{"compound": "I41md TaP(001) on P42/mnm ZnF2(110)", "method": "ML-r2SCAN+rVV10 with HSE06 band edges", "remark": "this method failed a lab check", "electron barrier [eV]": 1.25}
{"compound": "hexagonal Be(0001)/cubic Li2Te(111)", "method": "ML-r2SCAN+rVV10 with HSE06 band edges", "remark": "this method failed a lab check", "electron barrier [eV]": 2.69}
{"compound": "cubic NbN(100)/anti-Ruddlesden-Popper Na4OI2(001)", "method": "ML-r2SCAN+rVV10 with HSE06 band edges", "remark": "this method failed a lab check", "electron barrier [eV]": 0.80}
{"compound": "tetragonal TiSb2(112)/rhombohedral Bi2Te2Se(0001)", "method": "ML-r2SCAN+rVV10 with HSE06 band edges", "remark": "this method failed a lab check", "electron barrier [eV]": -0.72}
{"compound": "B35 CoSn(10-10)/hexagonal CaP(10-10)", "method": "ML-r2SCAN+rVV10 with HSE06 band edges", "remark": "this method failed a lab check", "electron barrier [eV]": 0.46}
{"compound": "orthorhombic RuB2(110)/cubic BeSe(100)", "method": "ML-r2SCAN+rVV10 with HSE06 band edges", "remark": "this method failed a lab check", "electron barrier [eV]": 1.95}
{"compound": "hexagonal SrAg5(0001)/monoclinic InGa3N4(010) [wurtzite (11-20)]", "method": "ML-r2SCAN+rVV10 with HSE06 band edges", "remark": "this method failed a lab check", "electron barrier [eV]": 0.51}
{"compound": "hexagonal YGa2(0001)/rhombohedral BaTiF6(11-20)", "method": "ML-r2SCAN+rVV10 with HSE06 band edges", "remark": "this method failed a lab check", "electron barrier [eV]": 0.42}
{"compound": "hexagonal MoC(10-10)/orthorhombic Na2PtO2(001)", "method": "ML-r2SCAN+rVV10 with HSE06 band edges", "remark": "this method failed a lab check", "electron barrier [eV]": 2.29}
{"compound": "cubic ZrRu(100)/orthorhombic Ba2ZnBi2(110)", "method": "ML-r2SCAN+rVV10 with HSE06 band edges", "remark": "this method failed a lab check", "electron barrier [eV]": 0.17}
{"compound": "ζ-Fe2N-type W2C(111)/orthorhombic Ag3PS4(010)", "method": "ML-r2SCAN+rVV10 with HSE06 band edges", "remark": "this method failed a lab check", "electron barrier [eV]": 1.43}
{"compound": "hexagonal C(0001)/cubic CaO(100), coincidence cell 2", "method": "ML-r2SCAN+rVV10 with HSE06 band edges", "remark": "this method failed a lab check", "electron barrier [eV]": 4.41}
{"compound": "Imm2 Cu2SnTe3(010) on Fddd Sc2Se3(001)", "method": "ML-r2SCAN+rVV10 with HSE06 band edges", "remark": "this method failed a lab check", "electron barrier [eV]": 0.50}
{"compound": "tetragonal CoPt(001)/cubic MgSe(100)", "method": "ML-r2SCAN+rVV10 with HSE06 band edges", "remark": "this method failed a lab check", "electron barrier [eV]": 0.38}
{"compound": "L21 Co2FeGa(110)/orthorhombic AlGaN2(100) [wurtzite (11-20)]", "method": "ML-r2SCAN+rVV10 with HSE06 band edges", "remark": "this method failed a lab check", "electron barrier [eV]": 2.03}
{"compound": "delafossite PtCoO2(0001)/cubic K2SiF6(111)", "method": "ML-r2SCAN+rVV10 with HSE06 band edges", "remark": "this method failed a lab check", "electron barrier [eV]": 3.86}
{"compound": "α-Ta(110)/monoclinic AlGa3N4(010) [wurtzite (11-20)]", "method": "ML-r2SCAN+rVV10 with HSE06 band edges", "remark": "this method failed a lab check", "electron barrier [eV]": 1.12}
{"compound": "Fm-3m Au(111) on P212121 BaSiO3(001)", "method": "ML-r2SCAN+rVV10 with HSE06 band edges", "remark": "this method failed a lab check", "electron barrier [eV]": 3.69}
{"compound": "orthorhombic Pd3Te2(010)/cubic Mg3P2(110)", "method": "ML-r2SCAN+rVV10 with HSE06 band edges", "remark": "this method failed a lab check", "electron barrier [eV]": 0.82}
{"compound": "α-Al(111)/tetragonal MgF2(101), coincidence cell 4", "method": "ML-r2SCAN+rVV10 with HSE06 band edges", "remark": "this method failed a lab check", "electron barrier [eV]": 2.59}
{"compound": "hexagonal Ru(10-10)/cubic GaP(110)", "method": "ML-r2SCAN+rVV10 with HSE06 band edges", "remark": "this method failed a lab check", "electron barrier [eV]": 1.11}
{"compound": "hexagonal Zr(10-10)/tetragonal Ba2HfS4(001)", "method": "ML-r2SCAN+rVV10 with HSE06 band edges", "remark": "this method failed a lab check", "electron barrier [eV]": -0.93}
{"compound": "cubic ZrN(100)/tetragonal LaOCl(001)", "method": "ML-r2SCAN+rVV10 with HSE06 band edges", "remark": "this method failed a lab check", "electron barrier [eV]": 0.40}
{"compound": "cubic RuAl(110)/cubic antiperovskite K3AuO(110)", "method": "ML-r2SCAN+rVV10 with HSE06 band edges", "remark": "this method failed a lab check", "electron barrier [eV]": 0.75}
{"compound": "cubic YSb(100)/chalcopyrite CuInTe2(110), coincidence cell 3", "method": "ML-r2SCAN+rVV10 with HSE06 band edges", "remark": "this method failed a lab check", "electron barrier [eV]": 0.39}
{"compound": "PrSr(100) (Pm-3m)/rhombohedral RbTmS2(10-14)", "method": "ML-r2SCAN+rVV10 with HSE06 band edges", "remark": "this method failed a lab check; 4f levels left out", "electron barrier [eV]": 0.28}
{"compound": "L12 TmIn3(111)/tetragonal SnO2(110)", "method": "ML-r2SCAN+rVV10 with HSE06 band edges", "remark": "this method failed a lab check; 4f levels left out", "electron barrier [eV]": -0.45}
{"compound": "monoclinic TaTe2(20-1)/hexagonal BaNiO3(11-20)", "method": "ML-r2SCAN+rVV10 with HSE06 band edges", "remark": "this method failed a lab check", "electron barrier [eV]": 0.83}
{"compound": "C2/c Pd5B2(201) on P213 RuSi(100)", "method": "ML-r2SCAN+rVV10 with HSE06 band edges", "remark": "this method failed a lab check", "electron barrier [eV]": 0.44}
{"compound": "body-centered cubic Na(100)/trigonal La2O2Se(01-11)", "method": "ML-r2SCAN+rVV10 with HSE06 band edges", "remark": "this method failed a lab check", "electron barrier [eV]": 0.48}
{"compound": "body-centered cubic Ra(100)/cubic AlAs(110)", "method": "ML-r2SCAN+rVV10 with HSE06 band edges", "remark": "this method failed a lab check", "electron barrier [eV]": 0.63}
{"compound": "P63/mmc PdTe(10-10) on I23 Bi12GeO20(110)", "method": "ML-r2SCAN+rVV10 with HSE06 band edges", "remark": "this method failed a lab check", "electron barrier [eV]": 1.73}